trigonal MoPtGeO6 in P-31c by ML-r2SCAN+U → vibrational free energy at 1000 K -174 meV per atom
monoclinic BaGeSe3 in P21/c by ML-r2SCAN+SOC → spin-splitting parameter α of the valence band 0.0000 eV Å